Machine-learning estimates for real and hypothetical materials (not calculations)

Q: What does ML-r²SCAN give for CsLu(O2)2 in I41/a?
A: The hole mass is 6.2 m_e.

Q: What does ML-r2SCAN+rVV10 give for C17H9FN2O2 in P-1?
A: The hole mass is 7.2 m_e.

Task: estimate the ML-r2SCAN+rVV10 result for C4H8N10O6 in P-1.
Answer: hole mass 9.4 m_e

Q: What does ML-r2SCAN+rVV10 give for C5H9MnClN2S3 in P-1?
A: The hole mass is 15.7 m_e.

Q: What does ML-r2SCAN+U give for Er3B5O12 in Pmna?
A: The hole mass is 6.7 m_e.

Task: estimate the ML-r2SCAN+U result for Ti3Mn7Cr7Ru7O47 in P42nm.
Answer: hole mass 3.8 m_e

Q: What does ML-r2SCAN+rVV10 give for Mg4Ag3As3H6O2 in Ama2?
A: The hole mass is 0.45 m_e.

Task: estimate the ML-r2SCAN+rVV10 result for Tl2HfBr2Cl4 in C2/m.
Answer: hole mass 1.52 m_e